Estimates for ideal, clean interfaces

SrTl(100) covered by NbP(001) by estimated r2SCAN+rVV10 -> work of separation 2.59 J/m²
AlGaN2(100) [wurtzite (11-20)] covered by monoclinic MoO2(100) by estimated r2SCAN+rVV10 (remark: this method failed a lab check: work of separation) -> work of separation 3.17 J/m²